HfZrTi8SiRh2 (Cm)
functional: ML-r²SCAN
bare plasma frequency ωpl: 2.09 eV